compound & symmetry & functional & conduction-band effective mass [m0] \\
\hline
Cu$_8$AgBiF$_{12}$ & P$\bar{1}$ & ML-r²SCAN+U & 2.1 \\